Machine-learning estimates, not calculations

With ML-estimated r2SCAN+rVV10, we obtain for R-3m Bi(0001) on F-43m CdSe(111)A (remark: this method failed a lab check: work of separation) a work of separation of 0.39 J/m².